Properties predicted by machine learning for real and hypothetical materials (not simulated directly):

Within ML-r²SCAN+rVV10, cubic CoSi(100) grown on trigonal MgAl$_{2}$C$_{2}$(0001), coincidence cell 2 (remark: this method failed a lab check) is found to have a work of separation of 2.03 J/m².
An isolated Zn impurity in elemental tin [I4$_{1}$/amd] was studied in ML-DFT (r2SCAN), where its heat of solution from its element equals 0.35 eV.
Within ML-DFT (r2SCAN), a-Nb$_{0.83}$Y$_{0.17}$O$_{2.13}$N$_{0.14}$ (remark: a learned potential made the glass) is found to have a static dielectric constant of 23.9.
Within ML-hybrid DFT (HSE06), CuNiO$_{2}$ [Cmme] is found to have a predicted band gap of 2.59 eV.
Within ML-DFT (r2SCAN), the point defect V$_{S}^{×}$ in Cr$_{2}$SiS [R$\bar{3}$m] (S-rich) is found to have a formation energy of 2.99 eV.
Within ML-r²SCAN+rVV10, WMo$_{3}$Te$_{2}$Se$_{4}$S$_{2}$ [P3m1] is found to have a predicted band gap of 0.00 eV.
Within ML-r²SCAN+rVV10, ML BiOBr supported on AuAl$_{2}$(111) is found to have a unrelaxed work of separation of 0.33 J/m².
Within ML-r²SCAN+U, SrEuVO2Br2 [P63mc] is found to have a hole mass of 42 m_e.